Output of a DFT surrogate for real and hypothetical materials (not simulated directly):

With ML-r2SCAN, we obtain for V2Ru5AlB2 (P4/mbm) a ΔE_f of -0.5 eV atom⁻¹.

With ML-HSE06 + spin-orbit coupling, we obtain for InAs1−xPx (x = 0.375)/AlSb, coherently strained to (001)-oriented InAs0.875P0.125 (remark: this method failed a lab check) a VBM of InAs0.625P0.375 relative to AlSb of -0.4 eV.

Calculations on Co1 Ir2 La5 (I4/mcm, tetragonal) with ML-r2SCAN yield an estimated energy band gap of 0.0 eV.

With ML-r2SCAN, we obtain for NaCo4V3O12 (P21) (remark: without LO-TO splitting) a highest-frequency Γ mode without LO–TO splitting of 882 1/cm.

With ML-r2SCAN, we obtain for amorphous Ta12Te12S76 (remark: a learned potential made the glass) a static dielectric constant ε_0 of 11.

With ML-r2SCAN+rVV10 with HSE06 band edges, we obtain for TiGe2(111) [Fddd]/InPO4(112) [Cmcm] (remark: this method failed a lab check) an electron Schottky barrier of 1.2 eV.

Calculations on iridium diselenide (P-3m1, trigonal) with ML-r2SCAN yield a shear modulus G of 23 GPa.

With ML-r2SCAN+rVV10 with HSE06 band edges, we obtain for the PbBi2S4(001) [Pnma]/SrO2(001) [I4/mmm] heterojunction a VBM of PbBi2S4 relative to SrO2 of 0.5 eV.

Calculations on amorphous Si0.92Al0.04La0.04O1.261N0.466 with ML-r2SCAN (remark: a learned potential made the glass) yield a form. energy of -2.4 eV atom⁻¹.

With ML-HSE06, we obtain for Va(Mg) in Hg1 Mg2 S1 Se3 Si1 (Cm, monoclinic) (remark: further charges may be stable) a trap level E_t − E_v (0/−) of 0.6 eV.

With ML-r2SCAN, we obtain for a dilute solid solution of calcium in copper (Fm-3m, cubic) an enthalpy of solution from the pure element of 1.5 eV.

Calculations on C6H8GeO3P (P2_1, monoclinic) with ML-r2SCAN+rVV10 yield an average electron effective mass of 4 m₀.

With ML-HSE06 + spin-orbit coupling, we obtain for InP/In0.125Al0.875As0.4375Sb0.5625, coherently strained to (001)-oriented GaAs (remark: this method failed a lab check) a CBM of In0.125Al0.875As0.4375Sb0.5625 relative to InP of 0.2 eV.

With ML-r2SCAN+rVV10, we obtain for the (100) surface of TlSF5 (Pnma) an ionisation energy of 7.4 eV.

With ML-r2SCAN, we obtain for the (0001) surface of Ca2La4ScNi4Pd4 (R-3) a surface energy per unit area of 0.7 J/m2.

With ML-r2SCAN, we obtain for Al5 Dy2 Ir3 (Ibam, orthorhombic) a K_0 of 141 GPa.